Machine-learning estimates, not calculations

surrogate r²SCAN+rVV10 run on YB4(001)/V3Sn(100) finished: ideal work of separation = 4.1 J/m^2
surrogate r²SCAN+rVV10 run on SnSe(100) [Pnma]/hexagonal CdS(10-10) finished: ideal work of separation = 0.4 J/m^2
surrogate r²SCAN+rVV10 run on Pd(111) in contact with ZrN(001) (remark: this method has passed no lab check, and failed one on pairs that react) finished: ideal work of separation = 3.6 J/m^2
surrogate r²SCAN+rVV10 run on WTe2(001)/Sc2S3(001) (remark: this method failed a lab check: work of separation) finished: ideal work of separation = 0.4 J/m^2
surrogate r²SCAN+rVV10 run on Pm-3m MgPd(111) on Pm-3m TiIr3(110) finished: ideal work of separation = 3.9 J/m^2
surrogate r²SCAN+rVV10 run on NdGa2(10-12)/TiC(100) finished: ideal work of separation = 2.2 J/m^2
surrogate r²SCAN+rVV10 run on Rh2P(100)/YRh2(111) finished: ideal work of separation = 4.2 J/m^2
surrogate r²SCAN+rVV10 run on Pm-3m YAg(110) on F-43m CuCl(100) (remark: this method failed a lab check: work of separation) finished: ideal work of separation = 2.1 J/m^2
surrogate r²SCAN+rVV10 run on P3121 B2O3(01-11) on P213 RuSi(110) finished: ideal work of separation = 0.3 J/m^2
surrogate r²SCAN+rVV10 run on Ni3C(11-23)/As2Te3(001) (remark: this method failed a lab check: work of separation) finished: ideal work of separation = 2 J/m^2
surrogate r²SCAN+rVV10 run on Fm-3m Rh(111) on Pm-3m BaMoO3(100) finished: ideal work of separation = 2.6 J/m^2
surrogate r²SCAN+rVV10 run on Pm-3m SrHg(110) on Pm-3m BaZrO3(100) (remark: this method failed a lab check: work of separation) finished: ideal work of separation = 1.5 J/m^2